These calculated values have been blurred a little, so none is exact.

Question: For the Pnma BaBr$_2$(001)/P$\bar{3}$m1 Ge$_2$Sb$_2$Te$_5$(0001) heterojunction, what is the conduction band offset ΔE$_c$ (positive if lower in Ge$_2$Sb$_2$Te$_5$) in approximate r2SCAN+rVV10 with HSE06 band edges? Answer: 3.3 eV.
In the approximate r2SCAN+rVV10 with HSE06 band edges description of Fm-3m K2PdCl6(110) on Fd-3m Ag2MoO4(110), the conduction band offset ΔE$_c$ (positive if lower in Ag$_2$MoO$_4$) is -2.28 eV.
[approximate r2SCAN+rVV10 with HSE06 band edges] The conduction band offset ΔE$_c$ (positive if lower in Ta$_2$O$_5$) for C2/m NiPS3(001) on C2/c Ta2O5(100) is 0.26 eV.
For reference, the approximate r2SCAN+rVV10 with HSE06 band edges conduction band offset ΔE$_c$ (positive if lower in Sr$_2$ZnN$_2$) for P63/mmc InSe(0001) on I4/mmm Sr2ZnN2(110) is -1.4 eV.
For the conduction band offset ΔE$_c$ (positive if lower in Ta$_2$O$_5$) of the P2$_1$/m Zn$_3$Mo$_2$O$_9$(10$\bar{2}$)/C2/c Ta$_2$O$_5$(111) heterojunction, approximate r2SCAN+rVV10 with HSE06 band edges yields about 0.46 eV.
